Predictions of a model fitted to DFT for known or invented materials

* amorphous Si82Al18 oxynitride with 20% N: ML-r2SCAN+rVV10 (remark: a learned potential made the glass) density 2.5 g/cm³
* BaInBMoO₆ (space group C2/c, No. 15): ML-r2SCAN+U bulk modulus 124 GPa
* Pb(111)/LiNbO₃(112̄0): ML-r2SCAN+rVV10 with HSE06 band edges electron barrier 0.6 eV
* CoHfTa₂O₈ (space group Cmmm, No. 65): ML-r2SCAN+U (remark: without LO-TO splitting) top optical phonon 869 cm-1
* BaZr(PO₄)₂ (space group P1̄, No. 2), strontium-on-barium substitution: ML-r2SCAN with HSE06 band edges (remark: further charges may be stable) transition level above valence band (0/-1) 5.7 eV
* F-43m ZnTe(110) on Pa-3 RuSe2(100): ML-r2SCAN+rVV10 with HSE06 band edges valence offset (film less substrate) 0.5 eV
* Mo₃Al (space group Pm3̄n, No. 223), (110) slab: ML-DFT (r2SCAN) adsorption energy of H by r2SCAN -0.9 eV
* Sm₂PdP₂ (space group P6₃/mmc, No. 194): ML-DFT (r2SCAN) phonon-limited resistivity at 300 K 58 μΩ cm
* CaYGaSiO₆ (space group P2₁, No. 4), (111) slab: ML-r2SCAN+rVV10 surface energy 1.7 J/m2
* RbTaNb2O8 (space group C2/c): ML-hybrid DFT (HSE06) estimated band gap 4.8 eV
* largely disordered Zn₃Nb/amorphous Al₂O₃: ML-DFT (r2SCAN) (remark: a learned potential made the glass; this method failed a lab check) effective work function 4.0 eV
* a-As₈Sb₁₅Te₅₃Se₂₄: ML-r2SCAN+rVV10 (remark: a learned potential made the glass) Young's modulus 19 GPa
* Mo2NiSi3 (space group P3112): ML-DFT (r2SCAN) bulk modulus 231 GPa
* Re(0001)/B-terminated ScB₂(112̄1): ML-r2SCAN+rVV10 (remark: this method failed a lab check) work of separation 5.1 J/m²
* Zr₂Nb₅Al₅Si₆ (space group Fm3̄m, No. 225): ML-DFT (r2SCAN) shear modulus 99 GPa
* CsRbSc₂₄Ga₁₂Te₂₄ (space group P6̄2m, No. 189): ML-r2SCAN+rVV10 shear modulus 19 GPa
* amorphous 57.1ZrO₂–25.7Nb₂O₅–17.1La₂O₃ (mol%): ML-r2SCAN+rVV10 (remark: a learned potential made the glass) formation energy -3.4 eV/atom
* Cu₃TaO₄ (space group Cm, No. 8): ML-DFT (r2SCAN) energy of formation -1.5 eV/atom
* amorphous 75.8TiO₂–16.1Nb₂O₅–8.1Bi₂O₃ (mol%): ML-r2SCAN+rVV10 (remark: a learned potential made the glass) formation energy -3.0 eV/atom
* GaNbSbO₅ (space group P1̄, No. 2): ML-r2SCAN+U mean electron mass 1.9 m_e
* single-layer GeSe/Re(0001): ML-r2SCAN+rVV10 with HSE06 band edges (remark: this method failed a lab check) electron barrier 0.9 eV
* Zr₃V₂TiAs₃ (space group I4/mmm, No. 139), (101) slab: ML-DFT-PBEsol surface energy 2.0 J/m2
* NdPO₄(001) on rhombohedral Al₂O₃(0001): ML-r2SCAN+rVV10 (remark: this method failed a lab check) work of separation 1.4 J/m²
* single-layer MoSe₂/RuAl(110): ML-r2SCAN+rVV10 unrelaxed work of separation 1.4 J/m²